Surrogate-model predictions

Calculations on I diffusing interstitially in Cu₂O [#224] (cuprite, q=-1) with ML-predicted DFT-HSE06 yield a migration barrier of 0.35 eV.

With ML-DFT-HSE06, we obtain for Fe migration by the interstitial mechanism in SiC [F-43m] (3C, charge +1) a migration barrier of 2.61 eV.

With ML-predicted DFT-HSE06, we obtain for As migration by the interstitial mechanism in ZnSe [F-43m] (zinc-blende, charge -1) a migration barrier of 0.75 eV.

Calculations on Au migration by the interstitial mechanism in BeO [P63mc] (wurtzite, charge +1) with surrogate DFT-HSE06 yield a migration barrier of 0.65 eV.

Calculations on V_C-mediated Mg_C diffusion in C [#227] (diamond-cubic, q=-2) with ML-estimated DFT-HSE06 yield a migration barrier of 8.17 eV.

Calculations on V_Ca-mediated Ge_Ca diffusion in CaF₂ [#225] (fluorite-type, q=0) with estimated DFT-r2SCAN yield a migration barrier of 1.97 eV.

With ML-predicted DFT-HSE06, we obtain for W diffusing interstitially in HfSiO₄ [#141] (zircon-type, q=+4) a migration barrier of 1.12 eV.

With ML-estimated DFT-r2SCAN, we obtain for V_As-mediated N_As diffusion in AlAs [#216] (zinc-blende, q=-3) a migration barrier of 2.7 eV.

Calculations on Pd diffusing interstitially in SiO₂ [#154] (α-quartz, q=+2) with surrogate DFT-HSE06 yield a migration barrier of 0.51 eV.

Calculations on O diffusing interstitially in Al [#225] (fcc) with surrogate DFT-r2SCAN yield a migration barrier of 0.94 eV.

Calculations on Ni diffusing interstitially in Si [#227] (diamond-cubic, q=+1) with ML-predicted DFT-HSE06 yield a migration barrier of 0.17 eV.

Calculations on Cr diffusing interstitially in Y₃Al₅O₁₂ [#230] (garnet, q=+2) with surrogate DFT-r2SCAN yield a migration barrier of 0.83 eV.